Rough figures, taken from calculations and perturbed at random

formula  space group  system  theory  remark  result
monoclinic HfO2  -  complex of Sn occupying one Hf site and Lu substituting for Hf at nearest-neighbour separation  approximate HSE06  -  binding energy at E_F = the conduction band's bottom -0.36 eV
tetragonal SrTiO3  -  Mg at a site normally held by Ti directly beside one La atom in place of a host Sr atom  approximate HSE06  sensitive to the host's soft mode; the perfect host can distort, which the reference lacks  fixed-charge binding energy for La_Sr(+1) + Mg_Ti(-2) → La_Sr–Mg_Ti(-1) -0.38 eV
MgO  Fm-3m  1NN complex of a single Mg vacancy with one B atom in place of a host Mg atom  approximate HSE06  -  defect-pair binding energy for B_Mg(+1) + v_Mg(-2) → B_Mg–v_Mg(-1) 1.61 eV
silicon  -  Au at a Si site paired with Ga substituting for Si  approximate HSE06  -  complex binding energy with E_F at the valence band's top 1.34 eV